Neural-network predictions for known or invented materials

When As9 Se4 Si3 Th8 (space group Pmmm) is calculated with ML-r2SCAN, the intrinsic resistivity at 300 K is 35.5 uOhm cm.

We ran ML-r2SCAN on Ca1 Cu2 Mg1 Y1 (space group C222) and found that its intrinsic resistivity at 300 K is 26.5 uOhm cm.

We ran ML-PBEsol + SOC on C2 Hf3 (space group R-3m) and found that its intrinsic resistivity at 300 K is 24.2 uOhm cm.

When C1 Dy3 Sn1 (space group Pm-3m) is calculated with ML-r2SCAN, the intrinsic resistivity at 300 K is 32.9 uOhm cm.

When orthorhombic Y3Ge5 is calculated with ML-r2SCAN, the intrinsic resistivity at 300 K is 128 uOhm cm.

We ran ML-r2SCAN on SrCr3FeNi2As6 (space group P-4m2) and found that its intrinsic resistivity at 300 K is 59 uOhm cm.

We ran ML-r2SCAN on HfNb5O6 (space group P-62m) and found that its intrinsic resistivity at 300 K is 48 uOhm cm.

When Cu3 Ge5 Hf5 Te2 (space group P-4m2) is calculated with ML-r2SCAN, the intrinsic resistivity at 300 K is 21.3 uOhm cm.

We ran ML-PBEsol on TaB2 (tantalum diboride) (space group P6/mmm) and found that its intrinsic resistivity at 300 K is 9.1 uOhm cm.

We ran ML-PBEsol + SOC on SrGa5 (space group P6/mmm) and found that its intrinsic resistivity at 300 K is 26.9 uOhm cm.

When Ge4 La4 Si2 Sn1 Zn8 (space group Im-3) is calculated with ML-r2SCAN, the intrinsic resistivity at 300 K is 57 uOhm cm.

When Ni4 P2 Si2 Y3 (space group Immm) is calculated with ML-r2SCAN, the intrinsic resistivity at 300 K is 33.8 uOhm cm.

We ran ML-r2SCAN on Ir2 Nb1 Rh1 (space group P4/mmm) and found that its intrinsic resistivity at 300 K is 9.0 uOhm cm.

We ran ML-r2SCAN on Cl1 Ga4 Pr3 (space group I4/mcm) and found that its intrinsic resistivity at 300 K is 52 uOhm cm.

When Mn1 Ru2 V3 (space group P4/mmm) is calculated with ML-r2SCAN, the intrinsic resistivity at 300 K is 24.6 uOhm cm.

We ran ML-r2SCAN on Rh2CrSn (space group I4/mmm) and found that its intrinsic resistivity at 300 K is 51 uOhm cm.

When Ag2 Mg1 S2 Se2 Te1 (space group Pmmm) is calculated with ML-r2SCAN, the intrinsic resistivity at 300 K is 66 uOhm cm.

We ran ML-r2SCAN on Co3 S2 Sn2 (space group R-3m) and found that its intrinsic resistivity at 300 K is 63 uOhm cm.

When Ag7 Rb1 Se1 (space group P-3m1) is calculated with ML-r2SCAN, the intrinsic resistivity at 300 K is 12.8 uOhm cm.

We ran ML-r2SCAN on Y3AuGa12 (space group P4/mmm) and found that its intrinsic resistivity at 300 K is 25.6 uOhm cm.

We ran ML-PBEsol on Al1 Au2 Mn1 (space group Fm-3m) and found that its intrinsic resistivity at 300 K is 12.4 uOhm cm.

We ran ML-r2SCAN on P8 Sc5 Zr3 (space group P4/nmm) and found that its intrinsic resistivity at 300 K is 18.2 uOhm cm.

We ran ML-r2SCAN on TiPdIn (space group P-62m) and found that its intrinsic resistivity at 300 K is 108 uOhm cm.

We ran ML-r2SCAN on Pd3 Sc1 Zr1 (space group C2/m) and found that its intrinsic resistivity at 300 K is 33.6 uOhm cm.

When Ni3 Zn1 (space group R-3m) is calculated with ML-PBEsol, the intrinsic resistivity at 300 K is 5.4 uOhm cm.

We ran ML-r2SCAN on Fe3 Mn1 Sn8 Y4 (space group P4/mmm) and found that its intrinsic resistivity at 300 K is 56 uOhm cm.

When Nb3 S2 (space group I4/mmm) is calculated with ML-r2SCAN, the intrinsic resistivity at 300 K is 29.9 uOhm cm.

When In1 S6 Ta3 (space group P6322) is calculated with ML-PBEsol, the intrinsic resistivity at 300 K is 57 uOhm cm.

When Ga1 Pd2 Si2 (space group I4/mmm) is calculated with ML-r2SCAN, the intrinsic resistivity at 300 K is 19.8 uOhm cm.

When Hf6In3Co4CuC7 (space group R3m) is calculated with ML-r2SCAN, the intrinsic resistivity at 300 K is 39.1 uOhm cm.

We ran ML-PBEsol on Ni1 Sn4 (space group P4/mmm) and found that its intrinsic resistivity at 300 K is 13.8 uOhm cm.

We ran ML-PBEsol + SOC on Y9Sc3Sn4C4 (space group Pm-3m) and found that its intrinsic resistivity at 300 K is 66 uOhm cm.